Surrogate-model predictions

compound & method & ideal work of separation [J m⁻²] \\
\hline
CaCu5-type ThIr$_5$ (10$\bar{1}$0)/orthorhombic PdSi (111) & surrogate r2SCAN+rVV10 & 4.42 \\
hexagonal C (0001)/orthorhombic Cu$_2$SnTe$_3$ (101) & surrogate r2SCAN+rVV10 & 0.24 \\